Machine-learning estimates for possibly hypothetical materials (not simulated directly)

compound, theory, remark, estimated band gap excluding tail states [eV]
Si16As14Ga70 metallic glass, ML-hybrid DFT (HSE06), a learned potential made the glass, 1.93